Estimated by a model fitted to DFT

Al2O3 [C2/m], zirconium migration by the interstitial mechanism, θ-phase, charge 0 by ML-predicted HSE06 -> diffusion barrier 0.64 eV
monoclinic ZrO2 [P21/c], 1NN complex of In substituting for Zr with the C-on-Zr substitution by ML-predicted HSE06 (remark: shallow levels aren't counted) -> charge transition level (+1/0) below the conduction band minimum 4.41 eV